Machine-learning estimates, not calculations

Formula  Space group  Case  Functional  Result
InGaZnO$_4$ (IGZO)  P2/m  vacancy–S complex (V$_{O}$–S$_{O}$), an ordered alloy  surrogate HSE06  binding energy (positive if they attract) (S_O(0) + v_O(+2) → S_O–v_O(+2)) 0.46 eV
zinc-blende Si$_{0.5}$Ge$_{0.5}$  F$\bar{4}$3m  Li–P complex (Li$_{i}$–P$_{Ge}$), an ordered alloy  estimated HSE06  binding energy (positive if they attract) (P_Ge(+1) + Li_i(+1) + 2 e⁻ → P_Ge–Li_i(0)) 0.18 eV
germanium-I  -  Li–Te complex (Li$_{i}$–Te$_{Ge}$)  surrogate HSE06  binding energy (positive if they attract) (Te_Ge(+2) + Li_i(+1) → Te_Ge–Li_i(+3)) -0.56 eV
zinc-blende GaP  F-43m  Se on P's site next to interstitial vanadium (V, which isn't a vacancy)  ML-HSE06  binding energy (positive if they attract) (Se_P(+1) + vanadium_i(+1) → Se_P–vanadium_i(+2)) -0.29 eV
molybdenite (molybdenum disulfide)  P6$_3$/mmc  Zn–Nb complex (Zn$_{Mo}$–Nb$_{Mo}$)  estimated HSE06  binding energy (positive if they attract) (between neutral defects) 0.27 eV
w-aluminum nitride  -  Mg–Al complex (Mg$_{Al}$–Al$_{N}$)  surrogate HSE06  binding energy (positive if they attract) (Al_N(+2) + Mg_Al(-1) → Al_N–Mg_Al(+1)) 1.67 eV
2H-tungsten diselenide  P6$_3$/mmc  Se–Ga complex (Se$_{i}$–Ga$_{W}$)  ML-estimated HSE06  binding energy (positive if they attract) (Ga_W(0) + Se_i(0) → Ga_W–Se_i(0)) 0.36 eV
theta-alumina  -  Y–La complex (Y$_{Al}$–La$_{Al}$)  estimated HSE06  binding energy (positive if they attract) (La_Al(+1) + Y_Al(+1) → La_Al–Y_Al(+2)) 0.15 eV
4H-silicon carbide  -  Se–P complex (Se$_{Si}$–P$_{C}$)  ML-estimated HSE06  binding energy (positive if they attract) (Fermi level at the conduction band's bottom) 0.9 eV
bixbyite In2O3  Ia-3  Lu on In's site next to interstitial N  ML-estimated HSE06  binding energy (positive if they attract) (Lu_In(0) + N_i(+2) → Lu_In–N_i(+2)) 0.2 eV
sinoite (disilicon dinitride oxide)  -  Se–S complex (Se$_{N}$–S$_{N}$)  ML-HSE06  binding energy (positive if they attract) (S_N(-1) + Se_N(-1) → S_N–Se_N(-2)) -0.21 eV
cubic Sc2O3  -  Na on Sc's site next to Zr on Sc's site  ML-estimated HSE06  binding energy (positive if they attract) (between neutral defects) 4.51 eV
diamond cubic Si  Fd-3m  In on Si's site next to Mn on Si's site  ML-predicted HSE06  binding energy (positive if they attract) (In_Si(-1) + Mn_Si(+1) → In_Si–Mn_Si(0)) 0.92 eV
wurtzite beryllium oxide  P6$_3$mc  Zr–Mo complex (Zr$_{Be}$–Mo$_{Be}$)  ML-predicted HSE06  binding energy (positive if they attract) (Mo_Be(+2) + Zr_Be(+2) → Mo_Be–Zr_Be(+4)) -2.41 eV
c-boron nitride  -  Na–Be complex (Na$_{B}$–Be$_{B}$)  ML-HSE06  binding energy (positive if they attract) (between neutral defects) 1.48 eV
B3 aluminum arsenide  -  Cr–N complex (Cr$_{i}$–N$_{As}$)  surrogate HSE06  binding energy (positive if they attract) (between neutral defects) 0.45 eV
cubic boron arsenide  -  N–Te complex (N$_{i}$–Te$_{As}$)  ML-predicted HSE06  binding energy (positive if they attract) (Te_As(+1) + N_i(-1) → Te_As–N_i(0)) 0.78 eV
low quartz (silica)  -  Sc–Al complex (Sc$_{Si}$–Al$_{Si}$)  surrogate HSE06  binding energy (positive if they attract) (between neutral defects) 0.74 eV
ZrSiO$_4$ (zirconium silicate)  I4$_1$/amd  Zn–Sr complex (Zn$_{Zr}$–Sr$_{Zr}$)  ML-predicted HSE06  binding energy (positive if they attract) (Sr_Zr(0) + Zn_Zr(-1) → Sr_Zr–Zn_Zr(-1)) 1.06 eV
baddeleyite (zirconia)  -  Cr–C complex (Cr$_{i}$–C$_{O}$)  surrogate HSE06  binding energy (positive if they attract) (C_O(+1) + Cr_i(+1) → C_O–Cr_i(+2)) 1.5 eV
β-Si3N4  P63/m  Al on Si's site next to La on Si's site  ML-HSE06  binding energy (positive if they attract) (Al_Si(-1) + La_Si(-1) → Al_Si–La_Si(-2)) -0.66 eV
α-quartz GeO2  P3121  F on O's site next to interstitial Co  ML-estimated HSE06  binding energy (positive if they attract) (Fermi level at the host's own trapped hole's level) -1.23 eV
cubic yttrium oxide  -  Na–Zr complex (Na$_{i}$–Zr$_{Y}$)  estimated HSE06  binding energy (positive if they attract) (Fermi level at mid-gap) -0.09 eV
anatase TiO2  I41/amd  W on Ti's site next to Y on Ti's site  ML-HSE06  binding energy (positive if they attract) (W_Ti(+2) + Y_Ti(0) → W_Ti–Y_Ti(+2)) 0.06 eV